Machine-learning estimates, not calculations

According to ML-predicted HSE06, the first-neighbour pair formed by the N_i defect and an interstitial Li atom in monoclinic HfO2 (remark: shallow levels aren't counted) has a ε(+3/+2) − E_V of 1.79 eV.